| Compound | Space group | Theory | Atomization energy per atom [eV per atom] |
|---|---|---|---|
| Sc3Te4 | P-4m2 | ML-r2SCAN | 4.38 |
| Hf4InSnW2 | P-6m2 | ML-r2SCAN | 6.11 |
| InTi2Sc2Y5S6 | P3m1 | ML-r2SCAN | 5.35 |
| AuAg7Ga6In2 | Cmcm | ML-r2SCAN | 2.80 |
| Ni3As4SeS3 | Pmn21 | ML-r2SCAN+rVV10 | 3.85 |
| Ni2CaAs2 | P4/nmm | ML-r2SCAN | 4.13 |
| Co2VB2 | I4/mmm | ML-r2SCAN | 5.67 |
| Pt6IrAl2Zr3Mg6 | Cmmm | ML-r2SCAN | 5.13 |
| Fe3MnC4 | P-43m | ML-r2SCAN | 5.52 |
| Mn3Pd6Bi | P21/m | ML-r2SCAN | 4.05 |
| Sr3GeSe4 | Pa-3 | ML-r2SCAN | 4.20 |
| Na4TeCl2 | P2_1/c | ML-r2SCAN | 2.91 |